Estimated by a model fitted to DFT

HfIr₃ (110) on a V₃Sb (110) substrate / estimated r²SCAN+rVV10 / work of separation (WoS) 7.05 J/m2
P4/nmm ZrS(001) on Pm-3m TaIr3(100) / estimated r²SCAN+rVV10 / work of separation (WoS) 2.39 J/m2
WC (101̄1) on a Hf₃Si₂ (100) substrate / estimated r²SCAN+rVV10 / work of separation (WoS) 4.39 J/m2
CaCd₂P₂ (101̄1) on a Ba₂CaWO₆ (110) substrate / estimated r²SCAN+rVV10 / work of separation (WoS) 0.94 J/m2
NiGe (001) on a Nb₃Se₄ (101̄0) substrate / estimated r²SCAN+rVV10 / work of separation (WoS) 1.53 J/m2
Ag₂SO₄ (011) on a K₂Te (110) substrate / estimated r²SCAN+rVV10 / work of separation (WoS) 1.14 J/m2
Cr₅B₃ (001) on a Ta₂Se (001) substrate / estimated r²SCAN+rVV10 / work of separation (WoS) 2.54 J/m2
YOF (011̄2) on a RuSi (100) substrate / estimated r²SCAN+rVV10 / work of separation (WoS) 1.19 J/m2
Ga (111) on a TiAl (110) substrate / estimated r²SCAN+rVV10 / work of separation (WoS) 2.52 J/m2
Rb₂Se₃ (110) on an YF₃ (101) substrate / estimated r²SCAN+rVV10 / work of separation (WoS) 0.49 J/m2
HfN (001) covered by Ca (001) / estimated r²SCAN+rVV10 (remark: this method has passed no lab check, and failed one on pairs that react) / interfacial cleavage energy 1.38 J/m2